# Approximate values from a learned model for real and hypothetical materials

compound; space group; case; method; remark; result
Pd(001) on TiO2(001) (anatase structure); -; -; ML-r2SCAN+rVV10 with HSE06 band edges; -; n-type Schottky barrier 0.64 eV
NiAl on top of Si(001); -; -; ML-r2SCAN with HSE06 band edges; this method failed a lab check; n-type Schottky barrier 0.49 eV
P6/mmm TiB2(10-12) on Pnma Ir3Si4(100); -; -; ML-r2SCAN+rVV10; this method failed a lab check; work of separation W_sep 4.09 J m-2
orthorhombic scandium hafnium arsenide (Sc₄HfAs₅); Immm; -; ML-PBEsol; -; room-temperature resistivity 18.4 μΩ cm
tetragonal lithium zinc gallium sulfide (LiZn₂GaS₄); I4̄2m; -; ML-r²SCAN; -; modulus of rigidity (G) 30.2 GPa
amorphous La56C21H18O5 at 2.374 g/cm³; -; -; ML-r2SCAN+rVV10; a learned potential made the glass; Young's modulus 56 GPa
orthorhombic silver magnesium gallium sulfide (AgMg₂GaS₄); P2₁2₁2₁; silver hopping between interstitial positions, ion charge: 1, path: the easiest; ML-r2SCAN on a learned potential's paths; -; E_mig 0.17 eV
glassy Si₀.₈₅La₀.₀₉Al₀.₀₆O₁.₄₂₄N₀.₃₃₄; -; -; ML-HSE06; a learned potential made the glass; predicted E_gap (incl. tail states) 4.73 eV
K3TaSe4; P-43m; -; ML-r2SCAN and r2SCAN+rVV10; -; high-frequency dielectric constant 3.44
Ni₄B₃ on top of GaN(0001̄); -; -; ML-r2SCAN with HSE06 band edges; this method failed a lab check; n-type Schottky barrier 0.44 eV
orthorhombic chromium monoxide(110) surface; Pbcm; -; ML-r²SCAN; -; γ_surf 1.14 J m-2
monoclinic B5 H2 In1 O10; C2; -; ML-r²SCAN; without LO-TO splitting; highest Γ-point phonon frequency 2481 cm-1
rhombohedral sodium platinum rhodium oxide (Na₃PtRh₃O₈); R3̄m; (101̄4) facet; ML-r²SCAN; -; γ_surf 1.30 J m-2
ZnTe(110) (F4̄3m)/GaP(100) (F4̄3m) interface; -; -; ML-r2SCAN+rVV10 with HSE06 band edges; -; valence band offset E_v(ZnTe) − E_v(GaP) 0.28 eV
monoclinic strontium scandium nitride (Sr₂₁Sc₆N₂₀); P2; -; ML-r²SCAN; -; predicted bandgap energy 0.66 eV
orthorhombic Al1 In1 K4 Na2 P4; Ibam; -; ML-r2SCAN+rVV10; -; CBM effective mass 0.29 m0
amorphous Ge52Se48; -; -; ML-r2SCAN+rVV10; a learned potential made the glass; formation energy -0.10 eV atom⁻¹
monoclinic barium calcium hafnium sulfide (BaCaHfS₄); P2₁/m; (010) facet; ML-r2SCAN+rVV10; -; γ_surf 0.47 J m-2
tetragonal MgCu₇Ga₂ intermetallic; I4/mmm; (105) facet; ML-r²SCAN; -; E_vac − E_F 4.35 eV
monolayer MoSi2N4 on RuAl(110); -; -; ML-r2SCAN+rVV10; -; unrelaxed interfacial cleavage energy 0.42 J m-2
rhombohedral scandium chromite; R3̄; -; ML-r²SCAN; -; bulk elastic modulus 208 GPa
monoclinic Ca1 Gd3 Sb3 Se2; C2/m; gadolinium–calcium anti-site defect pair, charge: 0; ML-r²SCAN; -; swap energy ΔE_swap for two nearby atoms 0.20 eV
amorphous Si92Ca8 oxynitride with 35% N; -; -; ML-r2SCAN+rVV10; a learned potential made the glass; formation energy -2.24 eV atom⁻¹
glassy 36.1La₂O₃–27.9Al₂O₃–36.1TiO₂ (mol%); -; -; ML-r²SCAN; a learned potential made the glass; dielectric constant κ (static) 18.8
rhombohedral thallium bismuth indium sulfide (Tl₂BiInS₄); R3̄m; -; ML-r²SCAN; -; high-frequency dielectric constant 10.5
Ti₃SiC₂(0001) (P6₃/mmc)/BeS(110) (F4̄3m); -; -; ML-r2SCAN+rVV10 with HSE06 band edges; this method failed a lab check; n-type Schottky barrier 1.03 eV
orthorhombic Sc₈Mg intermetallic; Fmmm; (001) facet; ML-r2SCAN+rVV10; -; γ_surf 1.28 J m-2
amorphous Nb26Se16Ga58; -; -; ML-r²SCAN; a learned potential made the glass; dielectric constant κ (static) 17.8
tetragonal ZnGa₅ intermetallic; P4/mmm; -; ML-r²SCAN; -; predicted bandgap energy 0.00 eV
monoclinic O9 Ra1 Se1 Tc2; P2₁; chlorine at the oxygen position; ML-r2SCAN with HSE06 band edges; further charges may be stable; E(+1/0) - E_VBM 1.71 eV
WN(0001) (P6̄m2)/ZnSiN₂(100) (Pna2₁); -; -; ML-r2SCAN+rVV10 with HSE06 band edges; this method failed a lab check; n-type Schottky barrier 2.03 eV
monoclinic Ga₃Fe₂Pd₁₈Au₄ intermetallic; P2/m; -; ML-r²SCAN; -; modulus of rigidity (G) 49 GPa